Crystal  Theory  Remark  Result
MgSe$_{0.9375}$Te$_{0.0625}$/In$_{0.0625}$Al$_{0.9375}$As$_{0.5625}$Sb$_{0.4375}$ interface grown on InP(110)  ML-HSE06 + SOC  this method failed a lab check  VBM of MgSe$_{0.9375}$Te$_{0.0625}$ relative to In$_{0.0625}$Al$_{0.9375}$As$_{0.5625}$Sb$_{0.4375}$ -1.8 eV
Al$_{0.875}$Ga$_{0.125}$Sb/In$_{0.375}$Al$_{0.4375}$Ga$_{0.1875}$Sb interface grown on GaSb(001)  ML-HSE06 + SOC  this method failed a lab check  VBM of Al$_{0.875}$Ga$_{0.125}$Sb relative to In$_{0.375}$Al$_{0.4375}$Ga$_{0.1875}$Sb -0.3 eV
Al$_{0.8125}$Ga$_{0.1875}$As/ZnSe interface grown on Si(001)  ML-HSE06 + SOC  this method failed a lab check  VBM of Al$_{0.8125}$Ga$_{0.1875}$As relative to ZnSe 0.6 eV
Si$_{0.71875}$Ge$_{0.28125}$/Si$_{0.5}$Ge$_{0.4375}$Sn$_{0.0625}$ interface grown on Ge(001)  ML-HSE06 + SOC  this method failed a lab check  VBM of Si$_{0.71875}$Ge$_{0.28125}$ relative to Si$_{0.5}$Ge$_{0.4375}$Sn$_{0.0625}$ -0.1 eV
ZnO/In$_{0.25}$Al$_{0.75}$N interface grown on GaN(0001)  ML-HSE06 + SOC  this method failed a lab check  VBM of ZnO relative to In$_{0.25}$Al$_{0.75}$N 0.3 eV
In$_{0.25}$Ga$_{0.75}$As$_{0.6875}$P$_{0.3125}$/In$_{0.5625}$Al$_{0.125}$Ga$_{0.3125}$As interface grown on InP(001)  ML-HSE06 + SOC  this method failed a lab check  VBM of In$_{0.25}$Ga$_{0.75}$As$_{0.6875}$P$_{0.3125}$ relative to In$_{0.5625}$Al$_{0.125}$Ga$_{0.3125}$As 0.1 eV
Al0.4375Ga0.5625Sb/In0.25Ga0.75As on InP(001)  ML-HSE06 + SOC  this method failed a lab check  VBM of Al$_{0.4375}$Ga$_{0.5625}$Sb relative to In$_{0.25}$Ga$_{0.75}$As 0.6 eV
AlP$_{0.6875}$Sb$_{0.3125}$/In$_{0.25}$Al$_{0.6875}$Ga$_{0.0625}$As$_{0.875}$P$_{0.125}$ interface grown on GaAs(001)  ML-HSE06 + SOC  this method failed a lab check  VBM of AlP$_{0.6875}$Sb$_{0.3125}$ relative to In$_{0.25}$Al$_{0.6875}$Ga$_{0.0625}$As$_{0.875}$P$_{0.125}$ 0.2 eV
In0.5Ga0.5As0.9375P0.0625/In0.875Ga0.125As0.6875P0.3125 on AlAs0.25Sb0.75(001)  ML-HSE06 + SOC  this method failed a lab check  VBM of In$_{0.5}$Ga$_{0.5}$As$_{0.9375}$P$_{0.0625}$ relative to In$_{0.875}$Ga$_{0.125}$As$_{0.6875}$P$_{0.3125}$ 0.2 eV
In0.75Al0.25As/Al0.5Ga0.5P on In0.8125Al0.1875As(001)  ML-HSE06 + SOC  this method failed a lab check  VBM of In$_{0.75}$Al$_{0.25}$As relative to Al$_{0.5}$Ga$_{0.5}$P 0.1 eV
Hg/Si$_{0.96875}$Ge$_{0.03125}$ interface grown on GaAs(001)  ML-HSE06 + SOC  this method failed a lab check  VBM of Hg relative to Si$_{0.96875}$Ge$_{0.03125}$ 0.1 eV
In$_{0.5}$Ga$_{0.5}$As$_{0.5}$Sb$_{0.5}$/AlAs$_{0.125}$Sb$_{0.875}$ interface grown on Zn$_{0.1875}$Mg$_{0.8125}$S(110)  ML-HSE06 + SOC  this method failed a lab check  VBM of In$_{0.5}$Ga$_{0.5}$As$_{0.5}$Sb$_{0.5}$ relative to AlAs$_{0.125}$Sb$_{0.875}$ 0.2 eV
GaSb/In$_{0.375}$Ga$_{0.625}$As$_{0.8125}$Sb$_{0.1875}$ interface grown on InP(001)  ML-HSE06 + SOC  this method failed a lab check  VBM of GaSb relative to In$_{0.375}$Ga$_{0.625}$As$_{0.8125}$Sb$_{0.1875}$ 0.6 eV
AlAs0.6875Sb0.3125/Al0.25Ga0.75As0.75Sb0.25 on InAs(110)  ML-HSE06 + SOC  this method failed a lab check  VBM of AlAs$_{0.6875}$Sb$_{0.3125}$ relative to Al$_{0.25}$Ga$_{0.75}$As$_{0.75}$Sb$_{0.25}$ -0.3 eV
In$_{0.3125}$Ga$_{0.6875}$As/GaAs interface grown on GaAs(110)  ML-HSE06 + SOC  this method failed a lab check  VBM of In$_{0.3125}$Ga$_{0.6875}$As relative to GaAs 0.2 eV
Zn$_{0.625}$Mg$_{0.375}$S$_{0.875}$Se$_{0.125}$/ZnSe interface grown on GaAs(001)  ML-HSE06 + SOC  this method failed a lab check  VBM of Zn$_{0.625}$Mg$_{0.375}$S$_{0.875}$Se$_{0.125}$ relative to ZnSe -0.8 eV
Si$_{0.40625}$Ge$_{0.59375}$/Si$_{0.09375}$Ge$_{0.90625}$ interface grown on Ge(001)  ML-HSE06 + SOC  this method failed a lab check  VBM of Si$_{0.40625}$Ge$_{0.59375}$ relative to Si$_{0.09375}$Ge$_{0.90625}$ -0.2 eV
In0.25Ga0.75As0.0625P0.9375/In0.4375Al0.5625As0.75P0.25 on In0.625Al0.375P(001)  ML-HSE06 + SOC  this method failed a lab check  VBM of In$_{0.25}$Ga$_{0.75}$As$_{0.0625}$P$_{0.9375}$ relative to In$_{0.4375}$Al$_{0.5625}$As$_{0.75}$P$_{0.25}$ 0.1 eV
In$_{0.375}$Ga$_{0.625}$As$_{0.8125}$Sb$_{0.1875}$/Al$_{0.5}$Ga$_{0.5}$As$_{0.25}$Sb$_{0.75}$ interface grown on AlSb(001)  ML-HSE06 + SOC  this method failed a lab check  VBM of In$_{0.375}$Ga$_{0.625}$As$_{0.8125}$Sb$_{0.1875}$ relative to Al$_{0.5}$Ga$_{0.5}$As$_{0.25}$Sb$_{0.75}$ 0.0 eV
InAs0.25P0.75/Al0.125Ga0.875As0.1875Sb0.8125 on In0.625Al0.375As(001)  ML-HSE06 + SOC  this method failed a lab check  VBM of InAs$_{0.25}$P$_{0.75}$ relative to Al$_{0.125}$Ga$_{0.875}$As$_{0.1875}$Sb$_{0.8125}$ -0.9 eV
GaN/Cd0.125Zn0.875O on AlN(0001)  ML-HSE06 + SOC  this method failed a lab check  VBM of GaN relative to Cd$_{0.125}$Zn$_{0.875}$O -0.2 eV
Al$_{0.625}$Ga$_{0.375}$As/ZnS$_{0.6875}$Se$_{0.0625}$Te$_{0.25}$ interface grown on AlAs$_{0.8125}$P$_{0.1875}$(001)  ML-HSE06 + SOC  this method failed a lab check  VBM of Al$_{0.625}$Ga$_{0.375}$As relative to ZnS$_{0.6875}$Se$_{0.0625}$Te$_{0.25}$ 0.4 eV
InAs0.875Sb0.125/AlAs0.6875Sb0.3125 on AlSb(001)  ML-HSE06 + SOC  this method failed a lab check  VBM of InAs$_{0.875}$Sb$_{0.125}$ relative to AlAs$_{0.6875}$Sb$_{0.3125}$ 0.1 eV
In0.4375Al0.5625As/In0.6875Ga0.3125P on InP(110)  ML-HSE06 + SOC  this method failed a lab check  VBM of In$_{0.4375}$Al$_{0.5625}$As relative to In$_{0.6875}$Ga$_{0.3125}$P 0.1 eV